Within ML-r2SCAN meta-GGA, Ca₃Cu₈Zn in #160 is found to have an estimated band gap of 0.0 eV.

the LaScO₃–Ba₀.₅Pb₀.₅Hf₀.₇₅Ti₀.₂₅O₃ heterointerface on PbSnO₃(001) was studied in an ML model of a dielectric-dependent hybrid + spin-orbit coupling (remark: this method failed a lab check), where its hole barrier from the first layer into the second equals -0.6 eV.